Compound & Symmetry & Case & Functional & Remark & Result \\
\hline
gadolinium indate & #11 & - & ML-r2SCAN & without LO-TO splitting & ω_max(Γ) 635 cm-1 \\
CuAl2(101) (I4/mcm) contact on GaSe(0001) (P-6m2) & - & - & ML-r2SCAN+rVV10 with HSE06 band edges & this method failed a lab check & electron injection barrier 0.52 eV \\
BaRhAl4Si2 & P4/mmm & neutral Si vacancy, Si-rich & ML-r2SCAN & - & formation enthalpy 1.50 eV \\
Ag2HfO3 & #185 & neutral O vacancy defect, O-rich conditions & ML-r2SCAN & - & formation enthalpy 3.24 eV \\
Si2P2S & #36 & temp. 300 K & ML-r2SCAN & - & κL (isotopically pure) 27.7 W/m·K \\
Nb(110) (Im-3m)/Ag4SiO4(101) (P42/n) junction & - & - & ML-r2SCAN+rVV10 & this method failed a lab check & ideal work of separation 3.88 J m-2 \\
tellurium(IV) oxide & #92 & Sn incorporated on the Te sublattice & an ML model of the study of a defect (r2SCAN, against HSE06's band edges) & further charges may be stable & defect formation energy at mid-gap under the most favorable growth conditions 2.29 eV \\
Li2MnGeO4 & Pmn21 & - & ML-r2SCAN+U & without LO-TO splitting & ω_max(Γ) 749 cm-1 \\
junction between In0.9375Al0.0625As0.875Sb0.125 and In0.5Al0.125Ga0.375As, pseudomorphic on GaSb(001) & - & - & ML-HSE06+SOC & this method failed a lab check & Ec(In0.5Al0.125Ga0.375As) - Ec(In0.9375Al0.0625As0.875Sb0.125) 0.12 eV \\
Cu2MnSiSe4 & I-42m & - & ML-r2SCAN+rVV10 and PBEsol+U & - & static dielectric constant κ 10.6 \\
BaNaSrB3O7 & #2 & - & ML-HSE06 & - & estimated band-gap energy 6.08 eV \\
Hf(HSbO4)2·H2O & #14 & H vacancy defect & ML-HSE06 & further charges may be stable & (0/-1) level relative to the valence band maximum 1.73 eV \\